KAuO2(011)/ScAlN2(010) [wurtzite (10-10)] / ML-r2SCAN+rVV10 with HSE06 band edges / valence band offset ΔE_v (positive if lower in the substrate) -1.15 eV
AgGaSe2(103)/Cu2CdSiS4(110), lattice match 2 / ML-r2SCAN+rVV10 with HSE06 band edges / valence band offset ΔE_v (positive if lower in the substrate) -0.02 eV
I4/mcm AgAuF4(110) on F-43m CdTe(110) / ML-r2SCAN+rVV10 with HSE06 band edges / valence band offset ΔE_v (positive if lower in the substrate) -1.57 eV
Sr3P2O8(0001)/Ba2SnO4(001) / ML-r2SCAN+rVV10 with HSE06 band edges / valence band offset ΔE_v (positive if lower in the substrate) -1.02 eV